Estimates, from a fitted model

For each compound: ML-estimated refractive index; ML-estimated formation enthalpy [eV/atom]
Mg2.95Fe0.05P2O8 = 1.54 -2.98
FeCs3Cl5 = 1.61 -1.95
Sr2Mg0.96Ni0.04Si2O7 = 1.62 -3.34
RbAlCl4 (Pnma) = 1.53 -2.09
LiCuF3 = 1.54 -2.37
La2Ga4O9 = 1.93 -2.78
PrNdO3 (No. 62) = 2.13 -3.72
N2H8PdBr4 = 1.88 -0.51